- Ba1 O8 Ti1 V2 (space group C2/m, #12): ML-r2SCAN Debye temperature 391 K